Surrogate-model predictions

silica(101) [I-42d] covered by germanium difluoride (101) / ML-r²SCAN+rVV10 / work per unit area to separate the interface into two free surfaces: 2.13 J m⁻²